Surrogate-model predictions

We ran surrogate r²SCAN+rVV10 on a Cs2GeF6(111)/Li2O(111) stack and found that its W_sep is 0.42 J/m2.
We ran surrogate r²SCAN+rVV10 on an InSb(110)/CoSb3(110) stack and found that its W_sep is 1.23 J/m2.
We ran surrogate r²SCAN+rVV10 on R-3m CuAlO2(01-12) on Cmcm BaZnOS(010) and found that its W_sep is 0.93 J/m2.
We ran surrogate r²SCAN+rVV10 on Pm-3m Cu3Au(111) on Pnma GdAlO3(110) (remark: this method failed a lab check: work of separation) and found that its W_sep is 0.9 J/m2.
We ran surrogate r²SCAN+rVV10 on a Pt2Ge3(201)/TlI(111) stack (remark: this method failed a lab check: work of separation) and found that its W_sep is 0.61 J/m2.
When an Ir3Ge7(100)/Ba2Nb5O9(001) stack is calculated with surrogate r²SCAN+rVV10, the W_sep is 1.45 J/m2.
We ran surrogate r²SCAN+rVV10 on a ZrH2(101)/Nb5Te4(110) stack and found that its W_sep is 1.05 J/m2.
When a PdCoO2(0001)/NbGe2(10-11) stack is calculated with surrogate r²SCAN+rVV10, the W_sep is 4.35 J/m2.
We ran surrogate r²SCAN+rVV10 on a Na(111)/K2PtS2(001) stack (remark: this method failed a lab check: work of separation) and found that its W_sep is 0.5 J/m2.
When Pm-3m Po(100) on Fm-3m SrO(100) is calculated with surrogate r²SCAN+rVV10 (remark: this method failed a lab check: work of separation), the W_sep is 0.55 J/m2.
When Fm-3m PaAs(100) on R-3m Al4C3(0001) is calculated with surrogate r²SCAN+rVV10 (remark: this method failed a lab check: work of separation), the W_sep is 0.96 J/m2.
We ran surrogate r²SCAN+rVV10 on a Ni3Ge(100)/InP(110) stack (remark: this method failed a lab check: work of separation) and found that its W_sep is 3.55 J/m2.
We ran surrogate r²SCAN+rVV10 on a MgAl2O4(110)/MgNb2O6(010) stack and found that its W_sep is 1.17 J/m2.
We ran surrogate r²SCAN+rVV10 on a LiZn(111)/TiGa3(112) stack and found that its W_sep is 1.63 J/m2.
When an YZn(100)/triclinic HfZrO4(101) [baddeleyite (-101)] stack is calculated with surrogate r²SCAN+rVV10 (remark: this method failed a lab check: work of separation), the W_sep is 1.76 J/m2.
When P21/c MoO2(010) on I-42d CuGaS2(103) is calculated with surrogate r²SCAN+rVV10 (remark: this method failed a lab check: work of separation), the W_sep is 0.92 J/m2.
We ran surrogate r²SCAN+rVV10 on Pm-3n Mo3Ge(100) on Fm-3m NbC(100) and found that its W_sep is 2.95 J/m2.
When a Cu(111)/ThN(110) stack is calculated with surrogate r²SCAN+rVV10, the W_sep is 2.28 J/m2.
We ran surrogate r²SCAN+rVV10 on an AuSn(10-10)/tetragonal YSi2(001) stack and found that its W_sep is 1.31 J/m2.
When a SrHg(100)/Ni3P(110) stack is calculated with surrogate r²SCAN+rVV10, the W_sep is 2.23 J/m2.
When a BaAg5(10-10)/SrPd2(100) stack is calculated with surrogate r²SCAN+rVV10, the W_sep is 2.09 J/m2.
We ran surrogate r²SCAN+rVV10 on a Cu(100)/Fe2B(101) stack and found that its W_sep is 3.37 J/m2.
When a NiSi2(111)/Zr(10-10) stack is calculated with surrogate r²SCAN+rVV10, the W_sep is 3.65 J/m2.
We ran surrogate r²SCAN+rVV10 on a Ni3B(010)/ZrC(100) stack and found that its W_sep is 3.64 J/m2.